# Estimates from a network trained on simulations for possibly hypothetical materials (not first-principles results)

ML-DFT (r2SCAN) gives orthorhombic Na4Lu2Te5 (Cmmm) a B0 of 29.9 GPa.
ML-DFT (r2SCAN) gives the (113) face of tetragonal BaYPt2 (P4/mmm) a workfunction of 2.51 eV.
ML-DFT (r2SCAN) predicts that the (0001) face of hexagonal Hf2IrSn (P63/mmc) has a surface formation energy of 1.56 J/m2.
ML-r2SCAN+rVV10 predicts that ML PdS2 contacted by Ta2Se has an ideal work of separation (unrelaxed) of 0.33 J/m2.
ML-r2SCAN+rVV10 predicts that orthorhombic PbInTeI (Pmm2) has a shear modulus G of 12.8 GPa.
ML-DFT (r2SCAN) predicts that monoclinic Mn3PdPt4 (Pm) has an E_f of -0.59 eV/atom.
ML-r2SCAN+rVV10 gives P31c Si3N4(10-10) on P-42m AgIn5Se8(001) (remark: this method failed a lab check) a separation work of 0.97 J/m2.
ML-DFT (r2SCAN) gives the BeTe(001)–La2Sb interface an interfacial energy per unit area (γ_int) of -1.08 J/m2.
ML-r2SCAN+rVV10 gives monoclinic Ga2ZrF6 (C2/m) an estimated Eg of 2.73 eV.
ML-r2SCAN+rVV10 predicts that melt-quenched amorphous Si0.91Zn0.09O1.91 (remark: a learned potential made the glass) has a formation energy relative to the pure elements of -2.88 eV/atom.
ML-DFT (r2SCAN) predicts that cubic Rb4(SO4)Te (P213) has an average linear thermal expansivity at T = 300 K of 28.0 10⁻⁶/K.
an ML model of the study of a defect (r2SCAN, against HSE06's band edges, with one trapped carrier's self-interaction removed) gives substitutional sodium on the magnesium site in cubic Mg6NiO8 (Fm-3m) (remark: further charges may be stable) a ΔHf of the defect at EF = E_VBM + Eg/2 in its most favorable growth limit of 1.72 eV.
ML-r2SCAN+rVV10 gives BL Nb3GeSe6 (remark: this method failed a lab check) an interfacial work of separation of 0.372 J/m2.
ML-DFT (r2SCAN) predicts that the (20-1) face of monoclinic Ca13In14 (C2/m) has a workfunction of 3.11 eV.
ML-DFT (r2SCAN) predicts that an isolated Ti solute atom in Rh (elemental rhodium) has a solution enthalpy referenced to the pure solute element of -2.68 eV.
ML-r2SCAN+rVV10 predicts that the (0001) face of rhombohedral Ba8Sn3Ga3 (R3) has a surface formation energy of 0.50 J/m2.
ML-DFT (r2SCAN) predicts that orthorhombic Fe2Ni7 (Cmmm) has a bulk resistivity at room temperature of 2.68 μΩ cm.
ML-r2SCAN with HSE06 band edges gives the Si(110)–Ag3Sn interface, with Mo segregated at the interface (remark: this method failed a lab check) an n-SBH of 0.61 eV.
ML-r2SCAN+rVV10 with HSE06 band edges predicts that Re(0001) in contact with MgCO3(10−14) has an n-SBH of 2.61 eV.
ML-DFT (r2SCAN) predicts that an isolated Al solute atom in Cu (copper) has a solution enthalpy referenced to the pure solute element of -0.76 eV.
ML-r2SCAN+rVV10 gives orthorhombic Cs4Cd2CaSiTe8 (Pca21) an estimated Eg of 1.29 eV.
ML-r2SCAN+rVV10 gives bilayer SrAl2S4 (remark: this method failed a lab check) an interfacial work of separation of 0.293 J/m2.
ML-r2SCAN+D3 gives amorphous As32Ga9Si7Te52 (remark: a learned potential made the glass) an energy of formation (E_form) of 0.02 eV/atom.
ML-DFT (r2SCAN) gives La3NiRu2 (P21/m) an E_f of -0.21 eV/atom.
ML-r2SCAN+rVV10 predicts that triclinic YTl2CuMoSe6 (P-1) has an electron effective mass of 1.46 m0.
ML-DFT (r2SCAN) predicts that rhombohedral AlGa3BiSb3 (R3c) has an optical permittivity ε_opt of 16.2.
an ML model of a dielectric-dependent hybrid with spin–orbit coupling gives Pb0.5Sr0.5TiO3/KNbO3, strained to LSAT (001) (remark: this method failed a lab check) a conduction band discontinuity ΔEc (positive if higher in KNbO3) of -0.72 eV.
ML-DFT (r2SCAN) gives orthorhombic HfZr2P (Cmcm) an unscreened plasma frequency of 2.95 eV.
ML-DFT (r2SCAN) gives the ZnSe(110)–TaIr3 interface an interfacial energy per unit area (γ_int) of 1.75 J/m2.
ML-hybrid DFT (HSE06) predicts that Si on Ge's site in TiPtGe (F-43m) (remark: further charges may be stable) has a (+/0) thermodynamic transition level above the valence band edge of 0.01 eV.
ML-r2SCAN with HSE06 band edges predicts that the AlN(0001)–Mg2Au interface (remark: this method failed a lab check) has an n-SBH of 2.52 eV.
ML-DFT (r2SCAN) predicts that rhombohedral ScHfN2 (R-3m) has a shear modulus G of 185 GPa.